Estimates only: a machine-learned model predicted what each named method would give, and no value below is a calculation or measurement. Some random noise has been added.

Going by surrogate r²SCAN, the separation energy per unit area (after relaxation, impurity kept on the side that minimizes the energy) for the Pb (001)/Y2SiO5 (001) boundary decorated with 1/3 ML of O (remark: not checked against measurements) should be 1.0 J m-2.
Method: surrogate r²SCAN+rVV10; property: work of separation (relaxed, with the impurity staying on whichever surface gives the lower energy); structure: Ru (0001) on YVO4 (110) with H impurities at 6.3e14 cm⁻² between them (remark: this method failed a lab check: a work of adhesion's change between two substrates); value: about 1.0 J m-2.
For the Pd (001)/polar orthorhombic hafnia-structured HfO2 (210) junction incorporating 14.0 atoms of H per square nanometre (remark: not checked against measurements), the surrogate r²SCAN relaxed film-substrate work of separation is 0.7 J m-2.
Note that the surrogate r²SCAN+rVV10 relaxed separation work for TiN (001) bonded to Hf-ended SrHfO3 (101) with F at 7.5 atoms per nm² in between (remark: this method failed a lab check: a work of adhesion's change between two substrates) is 1.74 J m-2.
In the surrogate r²SCAN description of Ba (110) in contact with TiN (110) across an interface containing 8.9e14 H atoms per square centimetre (remark: not checked against measurements), the interfacial work of separation is 2.5 J m-2.
The surrogate r²SCAN result for the relaxed adhesion energy (work per area to split the interface, minimized over which surface keeps the impurity) of the Au (111)/Ta-ended Ta2N (0001) interface after the addition of 1.3e15 atoms/cm² of Zr (remark: not checked against measurements) is about 3.29 J m-2.
For the relaxed separation work (lower of the values for leaving the impurity on the film or on the substrate) for an interface holding H at 7.3 atoms per nm² between Rh (001) and O-ended PdCoO2 (0001) (remark: not checked against measurements), the surrogate r²SCAN value is 0.93 J m-2.
